Neural-network predictions for possibly hypothetical materials (not first-principles results)

Ba2AlNbO6 (space group P63mc)
functional: ML-DFT (r2SCAN)
static dielectric constant: 24.5